Approximate values from a learned model for materials that may not exist.

1. tetragonal CsRb3Te2 [P-4m2], at 300 K: ML-r²SCAN+rVV10 kL (no isotope scattering) 0.89 W/(m·K)
2. monoclinic Ge7H7NO6Zn [C2/c]: ML-r²SCAN+rVV10 (remark: without LO-TO splitting) highest phonon wavenumber at q = 0 (without LO–TO splitting) 3182 1/cm